# Learned estimates of DFT results for possibly hypothetical materials (not calculations)

Ta3F12·H2O [Cm] by ML-r2SCAN+U => shear modulus 27.8 GPa
La3As2Te [No. 12] by ML-r2SCAN => ωp 3.28 eV
PuCs2O2Cl4 [No. 9] by ML-r2SCAN+U => effective mass of holes 9.8 m0
Cmce BaSiN2(010) on P41212 SiO2(100) by ML-r2SCAN+rVV10 with HSE06 band edges => valence band offset (BaSiN2 relative to SiO2) 4.07 eV